compound & space group & system & functional & remark & result \\
\hline
SnSe$_{2}$ monolayer/NbSe$_{2}$ & - & - & ML-r²SCAN+rVV10 with HSE06 band edges & this method failed a lab check & electron barrier 0.61 eV \\
BeSi$_{3}$As$_{2}$ & P$\bar{4}$m2 & - & ML-r²SCAN & - & shear modulus 62 GPa \\
InP$_{3}$O$_{9}$ & C222$_{1}$ & - & ML-r²SCAN & - & electronic permittivity by r2SCAN 2.54 \\
non-crystalline Ge$_{47}$As$_{18}$Se$_{35}$ & - & - & ML-r²SCAN & a learned potential made the glass & static dielectric constant 19.7 \\
lanthanum nickel titanium selenide (La2NiTiSe6) & P2_1/c & (100) surface & ML-r²SCAN+U & - & ionization potential 5.59 eV \\
Sc3Pd8Sb & R3m & - & ML-r²SCAN & - & plasma frequency 2.65 eV \\
amorphous Si54La46 oxynitride with 29% N & - & - & ML-r²SCAN & a learned potential made the glass & formation energy -2.75 eV/atom \\
Fm$\bar{3}$m NaF(100) grown on F$\bar{4}$3m ZnSe(100) & - & - & ML-r²SCAN+rVV10 & this method failed a lab check & work of separation 0.43 J/m² \\
P2$_{1}$2$_{1}$2$_{1}$ BaGeO$_{3}$(001) on R$\bar{3}$m NaHoS$_{2}$(0001) & - & - & ML-r²SCAN+rVV10 with HSE06 band edges & 4f levels left out & valence offset (film less substrate) -2.22 eV \\
non-crystalline 34.7Al$_{2}$O$_{3}$–30.6In$_{2}$O$_{3}$–34.7MgO (mol%) & - & - & ML-r²SCAN+rVV10 & a learned potential made the glass & density 4.68 g/cm³ \\
LaIr$_{3}$O$_{6}$(13$\bar{3}$) & C2/m & from the bulk band edges & ML-r²SCAN & - & ionization potential 4.73 eV \\
MgZn$_{7}$Te$_{8}$ & F$\bar{4}$3m & - & ML-r²SCAN and r²SCAN+rVV10 & - & electronic permittivity 7.43 \\
Si$_{3}$N$_{4}$ & P31c & Sb$_{\mathrm{Si}}$ & ML-r²SCAN with HSE06 band edges & further charges may be stable & transition level above valence band (+1/0) 3.42 eV \\
bilayer of SbAsO$_{3}$ & - & - & ML-r²SCAN+rVV10 & this method failed a lab check & work of separation 0.358 J/m² \\
Rh(111)/WSi$_{2}$(001) & - & - & ML-r²SCAN+rVV10 & this method failed a lab check & work of separation 5.10 J/m² \\
Mg$_{4}$Sn$_{3}$BiAs$_{16}$ & C2/m & - & ML-HSE & - & estimated band gap 0.00 eV \\